Estimated by a model fitted to DFT

crystal	functional	remark	result
LiC(011) (Immm)/PbS(110) (Fm-3m)	ML-predicted r²SCAN+rVV10	-	interface separation energy 0.5 J/m^2
YSe(100) (Fm-3m)/HfTe2(0001) (P-3m1)	ML-predicted r²SCAN+rVV10	-	interface separation energy 0.76 J/m^2
Ir(001)–Mo-ended Mo2B(001) interface	ML-predicted r²SCAN+rVV10	this method has passed no lab check, and failed one on pairs that react	work of interfacial separation per unit area 6.32 J/m^2
NbIr3(100) (Pm-3m)/CaI2(0001) (P-3m1)	ML-predicted r²SCAN+rVV10	this method failed a lab check: work of separation	interface separation energy 0.53 J/m^2
MoB2(10-11) (R-3m)/TiO2(100) (P42/mnm)	ML-predicted r²SCAN+rVV10	this method failed a lab check: work of separation	interface separation energy 2.27 J/m^2
P4/nmm BaZrN2(001) on P-3m1 MgBe2N2(10-11)	ML-predicted r²SCAN+rVV10	-	interface separation energy 0.63 J/m^2
Ir3Ge7(110) (Im-3m)/SnF3(110) (Fm-3m)	ML-predicted r²SCAN+rVV10	this method failed a lab check: work of separation	interface separation energy 1.08 J/m^2
I4/mcm Ta5Si3(110) on F-43m InP(110)	ML-predicted r²SCAN+rVV10	this method failed a lab check: work of separation	interface separation energy 2.66 J/m^2